Machine-learning estimates, not calculations

crystal & method & remark & work of separation [J/m²] \\
\hline
Pd(111)/MgF2(100) interface & ML-estimated r2SCAN+rVV10 & this method failed a lab check: work of separation & 0.5 \\
GaF3(0001)/CaCd2Sb2(10-11) interface & ML-estimated r2SCAN+rVV10 & - & 1.4 \\
Pnma NdScO3(100) on Pnma LaCrO3(100) & ML-estimated r2SCAN+rVV10 & - & 3.2 \\
LaCd(110)/MgPd(110) interface & ML-estimated r2SCAN+rVV10 & - & 2 \\
Pa-3 PdSb2(111) on Pm-3m VIr3(111) & ML-estimated r2SCAN+rVV10 & - & 2.9 \\
Gd2Ti2O7(110)/Li2Se(110) interface & ML-estimated r2SCAN+rVV10 & - & 0.8 \\
Ba2OTe(001)/Cs2SnCl6(100) interface & ML-estimated r2SCAN+rVV10 & - & 0.2 \\
I41md TaP(103) on Fd-3m LaNi2(100) & ML-estimated r2SCAN+rVV10 & - & 3 \\
P4/nmm ZrSiS(001) on P6/mmm ThNi2(10-11) & ML-estimated r2SCAN+rVV10 & - & 1.7 \\
LaZn5(11-21)/MnSb(10-10) interface & ML-estimated r2SCAN+rVV10 & - & 1.7 \\
P3121 AlPO4(0001) on P-3m1 BaMg2Sb2(0001) & ML-estimated r2SCAN+rVV10 & - & 1.7 \\
LaCu2(0001)/Au2O3(110) interface & ML-estimated r2SCAN+rVV10 & this method failed a lab check: work of separation & 6.5 \\